ML-r²SCAN+rVV10 with HSE06 band edges predicts that an O substitutional on P in In$_5$Ca$_2$P$_5$ [Pnma] (under the most favorable growth conditions for the defect) (remark: further charges may be stable) has a defect formation enthalpy with the Fermi energy at midgap of 1.99 eV.
ML-r²SCAN with HSE06 band edges gives Al on Ge's site in GeO2 [Pbcn] (in the growth that favours it most) (remark: further charges may be stable) a defect formation enthalpy with the Fermi energy at midgap of 0.80 eV.
ML-r²SCAN+rVV10 with HSE06 band edges predicts that an I substitutional on Se in LaKSe$_2$ [Cmcm] (under the most favorable growth conditions for the defect) (remark: further charges may be stable) has a defect formation enthalpy with the Fermi energy at midgap of -0.39 eV.
an ML model of the study of a defect (r²SCAN, against HSE06's band edges, with one trapped carrier's self-interaction removed) gives an interstitial Li atom in Gd$_2$H$_{25}$C$_{19}$IO$_{19}$ [P2$_1$] (remark: further charges may be stable) an energy of formation of the defect with the Fermi energy at the gap centre, in the growth limit that favours it of 0.95 eV.
ML-r²SCAN with HSE06 band edges predicts that interstitial Cu in Zn2Si2SbP3 [C2] (in the growth that favours it most) (remark: further charges may be stable) has a defect formation enthalpy with the Fermi energy at midgap of 1.41 eV.
ML-r²SCAN with HSE06 band edges gives a P substitutional on Se in Ga$_2$CuAsSe$_2$ [I-4m2] (under the most favorable growth conditions for the defect) (remark: further charges may be stable) a defect formation enthalpy with the Fermi energy at midgap of 0.65 eV.
ML-r²SCAN+rVV10 with HSE06 band edges predicts that Mn on Sn's site in Mg2SnSiAs4 [I-4] (in the growth that favours it most) (remark: further charges may be stable) has a defect formation enthalpy with the Fermi energy at midgap of 1.21 eV.
ML-r²SCAN+rVV10 with HSE06 band edges predicts that a Ca substitutional on Hf in HfSe$_2$ [R-3m] (under the most favorable growth conditions for the defect) (remark: further charges may be stable) has a defect formation enthalpy with the Fermi energy at midgap of 1.19 eV.